Crystal & Space group & Case & Method & Result \\
\hline
Sr3Ti2O7 & P4/mmm & titanium–strontium anti-site defect pair, charge: 0 & ML-r2SCAN & defect formation energy E_form of a closely spaced antisite pair 4.7 eV \\
TiRhPdAl & I-4m2 & - & ML-r2SCAN & estimated energy gap 0.0 eV \\
LiBiO3 & R-3 & - & ML-r2SCAN & static dielectric constant ε_0 14 \\
NaTa18GaBi2Sb2 & Cm & - & ML-r2SCAN & shear modulus 35 GPa \\